1. Ir8Sn2As in P4/mmm: ML-DFT (r2SCAN) plasma energy 3.35 eV
2. amorphous SiO2/HfO2 interface modified by an oxide layer of 50 at.% Al and 50 at.% Ra on a cation basis: ML-DFT (r2SCAN) (remark: a learned potential made the glass; this method failed a lab check; the HfO2 is largely crystalline) Vth shift -0.607 V
3. gallium-germanium-silicon-selenium glass (10 at.% Ga, 24 at.% Ge, 44 at.% Si and 22 at.% Se): ML-r2SCAN with HSE06's shift (remark: a learned potential made the glass; this method failed a lab check) predicted Tauc bandgap Eg 1.02 eV
4. Pm-3m HoRh(111) on P-421m BaS3(001): ML-r2SCAN+rVV10 with HSE06 band edges (remark: this method failed a lab check; 4f levels left out) n-type Schottky barrier height 0.52 eV